Machine-learning estimates, not calculations

crystal & space group & case & theory & remark & result \\
\hline
cubic ZnS & - & Ge substituting for Zn beside C substituting for Zn & ML-predicted HSE06 & shallow levels aren't counted & energy of the 0/-2 transition above the valence band top 2.83 eV \\
rock-salt MgO & - & first-neighbour pair formed by a single Nb atom replacing Mg and a single H interstitial & ML-estimated HSE06 & shallow levels aren't counted & energy of the +1/0 transition below the conduction band bottom 2.04 eV \\
o-HfO2 & Pca21 & Mn on Hf's site next to Ti on Hf's site & ML-estimated HSE06 & shallow levels aren't counted & ε(+1/0) − E_V 1.27 eV \\
sapphire (Al2O3) & - & Fe atom occupying an Al site next to I on the O site & estimated HSE06 & - & equilibrium binding energy at the valence band's top -0.6 eV \\
zinc-blende GaP & - & single Be atom replacing Ga and the Ti-on-Ga substitution on neighbouring sites & ML-predicted HSE06 & - & complex binding energy, Be_Ga(-1) + Ti_Ga(0) → Be_Ga–Ti_Ga(-1) 0.05 eV \\
wurtzite AlN & P63mc & Fe_Al-Mn_Al pair & estimated HSE06 & - & binding energy (attraction positive) for Fe_Al(0) + Mn_Al(-1) → Fe_Al–Mn_Al(-1) 0.29 eV \\
GeO2 & - & diffusing I interstitials, q = +1, α-quartz & estimated HSE06 & - & rate-limiting migration barrier 0.88 eV \\
germanium & - & W_Ge-O_i pair & ML-predicted HSE06 & shallow levels aren't counted & transition level for +2/+1 relative to the VBM 0.4 eV \\
CdTe & F-43m & niobium migration by the interstitial mechanism, zinc-blende, charge +1 & ML-predicted r2SCAN & - & rate-limiting migration barrier 0.96 eV \\
α-quartz SiO2 & P3221 & Ga on the O sublattice and substitutional Li on the Si site side by side & ML-predicted HSE06 & shallow levels aren't counted & +2/+1 thermodynamic level (from VBM) 2.29 eV \\
In0.5Ga0.5As, with In and Ga in alternate (001) planes (the real alloy is mostly random) & - & tantalum at a gallium site beside silicon substituting for indium & estimated HSE06 & shallow levels aren't counted & transition level below conduction band (+2/+1) 0.3 eV \\
zircon, ZrSiO4 & - & Cd_Zr-Ta_Si complex & ML-HSE06 & - & binding energy (positive if they attract) (Cd_Zr(0) + Ta_Si(+1) → Cd_Zr–Ta_Si(+1)) 0.41 eV \\